Estimated by a model fitted to DFT

We ran surrogate HSE on a Te dopant on an O site adjacent to a C dopant on an O site in β-gallium oxide (remark: shallow levels aren't counted) and found that its (2+/0) thermodynamic transition level above the valence band edge is 2.23 eV.
When Ti on W's site next to Ti on W's site in 2H-WS2 in P63/mmc is calculated with ML-predicted HSE (remark: shallow levels aren't counted), the (−/2−) thermodynamic transition level above the valence band edge is 0.56 eV.
When the Cr interstitial adjacent to a Fe dopant on an Al site in alpha-alumina in R-3c is calculated with surrogate HSE (remark: shallow levels aren't counted), the (−/2−) thermodynamic transition level above the valence band edge is 7.41 eV.
When a S dopant on an O site adjacent to a B dopant on a Ti site in anatase titanium dioxide in I4_1/amd is calculated with estimated HSE (remark: shallow levels aren't counted), the (5+/3+) thermodynamic transition level above the valence band edge is 1.96 eV.
When a N dopant on a Te site adjacent to an Ag dopant on a Cd site in zinc blende cadmium telluride in F-43m is calculated with ML-HSE (remark: shallow levels aren't counted), the (−/2−) thermodynamic transition level above the valence band edge is 0.51 eV.
When the vanadium interstitial adjacent to an As dopant on a Ti site in tetragonal strontium titanate is calculated with surrogate HSE (remark: shallow levels aren't counted), the (4+/3+) thermodynamic transition level above the valence band edge is 2 eV.
When Si on O's site next to Sn on Si's site in Si2N2O in Cmc21 is calculated with ML-estimated HSE (remark: shallow levels aren't counted), the (+/0) thermodynamic transition level above the valence band edge is 2.28 eV.
When the Li interstitial adjacent to Sb at a substitutional site in germanium-I is calculated with ML-estimated HSE (remark: shallow levels aren't counted), the (2+/0) thermodynamic transition level above the valence band edge is 0.64 eV.
When Si at a substitutional site adjacent to F at a substitutional site in carbon in Fd-3m is calculated with estimated HSE (remark: shallow levels aren't counted), the (−/2−) thermodynamic transition level above the valence band edge is 4.39 eV.
When a P dopant on a La site adjacent to a Mg dopant on a La site in A-lanthanum oxide is calculated with ML-HSE (remark: shallow levels aren't counted), the (+/−) thermodynamic transition level above the valence band edge is 3.9 eV.
We ran estimated HSE on a Sc dopant on a Zr site adjacent to a Mn dopant on a Zr site in monoclinic zirconia (remark: shallow levels aren't counted) and found that its (2+/+) thermodynamic transition level above the valence band edge is 0.31 eV.
We ran ML-HSE on Ge on Hf's site next to a vacancy of O in HfZrO4 in Pc (an ordered alloy) (remark: shallow levels aren't counted) and found that its acceptor ionization energy (0/−) is 4.4 eV.
We ran estimated HSE on Fe on In's site next to Ga on In's site in bixbyite In2O3 in Ia-3 (remark: shallow levels aren't counted) and found that its (+/0) thermodynamic transition level above the valence band edge is 0.6 eV.
We ran ML-HSE on a Mo dopant on a Hf site adjacent to a F dopant on an O site in m-hafnium oxide (remark: shallow levels aren't counted) and found that its (2+/+) thermodynamic transition level above the valence band edge is 2.96 eV.
When the Na interstitial adjacent to a vacant N site in wurtzite gallium nitride is calculated with estimated HSE (remark: shallow levels aren't counted), the (+/0) thermodynamic transition level above the valence band edge is 2.51 eV.
We ran estimated HSE on a Zr dopant on a Sn site adjacent to a Si dopant on an O site in alpha-tin monoxide (remark: shallow levels aren't counted) and found that its (4+/0) thermodynamic transition level above the valence band edge is 0.33 eV.
We ran surrogate HSE on a Zr dopant on a Si site adjacent to a Br dopant on a N site in β-silicon nitride (remark: shallow levels aren't counted) and found that its (2+/+) thermodynamic transition level above the valence band edge is 2.85 eV.
We ran surrogate HSE on Zr on Ge's site next to a vacancy of Ge in rutile GeO2 in P42/mnm (remark: shallow levels aren't counted) and found that its (+/0) thermodynamic transition level above the valence band edge is 0.17 eV.
We ran ML-estimated HSE on La on Al's site next to interstitial Be in wurtzite AlN in P63mc (remark: shallow levels aren't counted) and found that its (2+/0) thermodynamic transition level above the valence band edge is 3.93 eV.
We ran ML-predicted HSE on a Mg dopant on a Cu site adjacent to a Li dopant on a Cu site in cuprite cuprous oxide (remark: shallow levels aren't counted) and found that its (+/0) thermodynamic transition level above the valence band edge is 1.72 eV.
We ran estimated HSE on the Cl interstitial adjacent to Au at a substitutional site in silicon-I (remark: shallow levels aren't counted) and found that its acceptor ionization energy (0/−) is 0.88 eV.
When a Si dopant on a Mo site adjacent to a La dopant on a Mo site in molybdenite (molybdenum disulfide) in P6_3/mmc is calculated with surrogate HSE (remark: shallow levels aren't counted), the acceptor ionization energy (0/−) is 0.38 eV.
We ran ML-estimated HSE on a Nb dopant on a Mg site adjacent to a La dopant on a Mg site in rock salt magnesium oxide (remark: shallow levels aren't counted) and found that its (2+/+) thermodynamic transition level above the valence band edge is 4.88 eV.
When the Cl interstitial adjacent to a N dopant on a P site in 3C-gallium phosphide is calculated with ML-predicted HSE (remark: shallow levels aren't counted), the acceptor ionization energy (0/−) is 1.25 eV.
We ran estimated HSE on a vacant O site adjacent to a Fe dopant on a Ce site in fluorite ceria (remark: shallow levels aren't counted) and found that its acceptor ionization energy (0/−) is 2.99 eV.
When the Cr interstitial adjacent to a Hf dopant on an In site in IGZO in P2/m (ordered alloy structure) is calculated with ML-estimated HSE (remark: shallow levels aren't counted), the (2+/+) thermodynamic transition level above the valence band edge is 2.37 eV.
When the vanadium interstitial adjacent to a Mo dopant on a W site in 2H-tungsten diselenide is calculated with ML-HSE (remark: shallow levels aren't counted), the (2+/+) thermodynamic transition level above the valence band edge is 0.84 eV.
We ran ML-estimated HSE on a P dopant on an O site adjacent to a B dopant on a Si site in α-quartz silica in P3_221 (remark: shallow levels aren't counted) and found that its (4+/2+) thermodynamic transition level above the valence band edge is 0.67 eV.
We ran ML-estimated HSE on a C dopant on a F site adjacent to an As dopant on a F site in calcium fluoride in Fm-3m (remark: shallow levels aren't counted) and found that its (3+/2+) thermodynamic transition level above the valence band edge is 4.14 eV.
When Si on B's site next to interstitial Cu in cubic BAs in F-43m is calculated with estimated HSE (remark: shallow levels aren't counted), the (2+/0) thermodynamic transition level above the valence band edge is 1.12 eV.
We ran ML-predicted HSE on Be on B's site next to Cd on B's site in h-BN in P63/mmc (remark: shallow levels aren't counted) and found that its (+/0) thermodynamic transition level above the valence band edge is 0.41 eV.
When the Co interstitial adjacent to a F dopant on an O site in zircon-type hafnium silicate is calculated with estimated HSE (remark: shallow levels aren't counted), the (3+/2+) thermodynamic transition level above the valence band edge is 2.43 eV.